Machine-learning estimates, not calculations

I41md TaP(101) on I41/amd CaCrO4(110) / surrogate r2SCAN+rVV10 (remark: this method failed a lab check: work of separation) / work of separation 1.32 J/m²
hexagonal Zr<sub>5</sub>Ge<sub>3</sub> (10-10)/hexagonal Zr<sub>5</sub>Si<sub>3</sub> (10-10) junction / surrogate r2SCAN+rVV10 / work of separation 4.69 J/m²
hexagonal NbAu<sub>2</sub> (11-20)/tetragonal Sn (100) junction / surrogate r2SCAN+rVV10 / work of separation 2.27 J/m²
Cr(110) on B-ended TiB2(0001) (aluminium diboride structure) / surrogate r2SCAN+rVV10 (remark: this method has passed no lab check, and failed one on pairs that react) / work of separation 5.52 J/m²
tetragonal CuMnAs (001)/cubic RbI (110) junction / surrogate r2SCAN+rVV10 (remark: this method failed a lab check: work of separation) / work of separation 0.47 J/m²
hexagonal Hf (0001)/hexagonal Pm (0001) junction / surrogate r2SCAN+rVV10 / work of separation 2.74 J/m²
rhombohedral Ni<sub>3</sub>Se<sub>2</sub> (10-11)/tetragonal SrNb<sub>4</sub>O<sub>6</sub> (001) junction / surrogate r2SCAN+rVV10 / work of separation 1.35 J/m²
CsCl-type YAg (110)/post-perovskite CaPtO<sub>3</sub> (110) junction / surrogate r2SCAN+rVV10 (remark: this method failed a lab check: work of separation) / work of separation 5.06 J/m²
tetragonal LaCuOS (001)/tetragonal LaOF (100) junction / surrogate r2SCAN+rVV10 / work of separation 1.09 J/m²
CaCu5-type YCo<sub>5</sub> (11-21)/cubic ScNiSb (110) junction / surrogate r2SCAN+rVV10 (remark: this method failed a lab check: work of separation) / work of separation 2.88 J/m²
6H SiC (0001)A/orthorhombic BaI<sub>2</sub> (001) junction / surrogate r2SCAN+rVV10 / work of separation 0.79 J/m²
tetragonal NbPd<sub>3</sub> (112)/monoclinic Bi<sub>2</sub>O<sub>3</sub> (010) junction / surrogate r2SCAN+rVV10 (remark: this method failed a lab check: work of separation) / work of separation 1.51 J/m²
tetragonal TiAl<sub>3</sub> (101)/tetragonal Ta<sub>5</sub>Si<sub>3</sub> (110) junction / surrogate r2SCAN+rVV10 / work of separation 4.57 J/m²
orthorhombic ZrSi (001)/orthorhombic Ca<sub>2</sub>Ga<sub>2</sub>O<sub>5</sub> (010) junction / surrogate r2SCAN+rVV10 (remark: this method failed a lab check: work of separation) / work of separation 2.24 J/m²
orthorhombic BaZnF<sub>4</sub> (010)/tetragonal LaCuOSe (100) junction / surrogate r2SCAN+rVV10 / work of separation 0.61 J/m²
P63/mcm Nb5N6(10-10) on R-3m LiPb(11-20) / surrogate r2SCAN+rVV10 / work of separation 2.17 J/m²
cubic LaPt<sub>2</sub> (100)/hexagonal AuSn (10-10) junction / surrogate r2SCAN+rVV10 / work of separation 2.44 J/m²
Fm-3m Pt(110) on I41/a SrWO4(001) / surrogate r2SCAN+rVV10 (remark: this method failed a lab check: work of separation) / work of separation 0.98 J/m²
hexagonal Ru (10-10)/orthorhombic Li<sub>2</sub>PdO<sub>2</sub> (011) junction / surrogate r2SCAN+rVV10 (remark: this method failed a lab check: work of separation) / work of separation 1.49 J/m²
R-3c Zr3O(10-11) on I-4 ZnAl2Se4(100) / surrogate r2SCAN+rVV10 (remark: this method failed a lab check: work of separation) / work of separation 1.77 J/m²
cubic SrMg (100)/orthorhombic SiS<sub>2</sub> (010) junction / surrogate r2SCAN+rVV10 (remark: this method failed a lab check: work of separation) / work of separation 0.49 J/m²
P21/c MoO2(010) on Pm-3m HfIr3(111) / surrogate r2SCAN+rVV10 / work of separation 2.9 J/m²
tetragonal WSi<sub>2</sub> (001)/hexagonal NbAu<sub>2</sub> (11-20) junction / surrogate r2SCAN+rVV10 / work of separation 3.56 J/m²
monoclinic NbSb<sub>2</sub> (10-1)/hexagonal LiPd (10-11) junction / surrogate r2SCAN+rVV10 / work of separation 1.96 J/m²
P6/mmm HfB2(10-11) on P-3m1 Ti2O(0001) / surrogate r2SCAN+rVV10 / work of separation 4.64 J/m²
Pnma LaYO3(001) on R-3m KHoS2(10-14) / surrogate r2SCAN+rVV10 / work of separation 1.05 J/m²
interface between Co (0001) and Zr-terminated aluminium diboride-structured ZrB<sub>2</sub> (0001) / surrogate r2SCAN+rVV10 (remark: this method has passed no lab check, and failed one on pairs that react) / work of separation 4.81 J/m²
orthorhombic MoP<sub>2</sub> (010)/cubic GeTe (110) junction / surrogate r2SCAN+rVV10 (remark: this method failed a lab check: work of separation) / work of separation 0.57 J/m²
P6/mmm ZrB2(11-20) on Pm-3m SmRh(100) / surrogate r2SCAN+rVV10 / work of separation 4.33 J/m²
P-6m2 WC(10-11) on P4/mbm Hf3Ge2(110) / surrogate r2SCAN+rVV10 / work of separation 4.11 J/m²
orthorhombic TcP<sub>3</sub> (100)/orthorhombic BaAu<sub>2</sub>P<sub>4</sub> (001) junction / surrogate r2SCAN+rVV10 / work of separation 1.54 J/m²
hexagonal NbSe<sub>2</sub> (0001)/Cu3Au-type VIr<sub>3</sub> (111) junction / surrogate r2SCAN+rVV10 / work of separation 1.82 J/m²